# Approximate values from a learned model for materials that may not exist

ML-r²SCAN gives a stack with a mixed oxide of boron (50%) and titanium (50%) between amorphous SiO₂ and amorphous HfO₂ (remark: a learned potential made the glass; this method failed a lab check; the HfO2 is largely crystalline) a Vt shift of -0.112 V.